Machine-learning estimates, not calculations

ML-r2SCAN+rVV10 run on I4/mcm Ta5Si3(101)/I4/mcm Ta5Ge3(101) interface finished: work of separation per unit area = 5.11 J/m^2